These calculated values have been blurred a little, so none is exact

Calculations on a Cu_Ga center in zinc-blende gallium monoarsenide with approximate hybrid DFT (HSE06) yield a transition level ε(0/1−) measured from the VBM of 0.22 eV.